ML-r2SCAN with HSE06's shift gives amorphous P2O5-SnO2-WO3-SiO2 (33.3 mol% SnO2, 13 mol% WO3 and 8.7 mol% SiO2, balance P2O5) (remark: a learned potential made the glass; this method failed a lab check) an estimated optical gap E_opt from Tauc extrapolation of 4.46 eV.

ML-r2SCAN+rVV10 with HSE06 band edges gives NaCl(100) (Fm-3m) grown on GaN(11-20) (P6_3mc) a hole barrier from NaCl into GaN of -2.58 eV.